ML-HSE06 predicts that Gd$_2$GaHf$_3$N$_3$ (C2/m, #12) has a predicted band gap of 0.00 eV. ML-HSE06 predicts that BaBiPuO6 (P21/c) has a predicted band gap of 2.81 eV. ML-HSE06 predicts that Na$_2$SiSe$_5$ (I4/mcm, #140) has a predicted band gap of 1.81 eV. ML-HSE06 gives K$_6$P$_3$Nb$_3$O$_{12}$(BO$_3$)$_4$ (C222$_1$, #20) a predicted band gap of 4.65 eV. ML-HSE06 gives Te2Se2O3 (P-62c) a predicted band gap of 1.30 eV. ML-HSE06 predicts that MgRh$_3$O$_6$ (P2/m, #10) has a predicted band gap of 0.00 eV. ML-HSE06 gives trifluorosulfonium tetrafluoroborate (I23, #197) a predicted band gap of 7.83 eV. ML-HSE06 gives Dy$_3$CuGeSe$_7$ (P6$_3$, #173) (remark: 4f levels left out) a predicted band gap of 2.07 eV. an ML model of an optimally tuned hybrid gives Sm2MgSnO6 (P21/c) (remark: 4f levels left out) a predicted band gap of 6.72 eV. ML-HSE06 predicts that K$_2$TaO$_3$F (I4mm, #107) has a predicted band gap of 3.69 eV. ML-HSE06 gives AcBi$_8$Te$_2$S$_7$ (P$\bar{6}$2m, #189) a predicted band gap of 0.00 eV. ML-HSE06 gives ZnIn$_2$P$_2$Te (Pmn2$_1$, #31) a predicted band gap of 1.42 eV.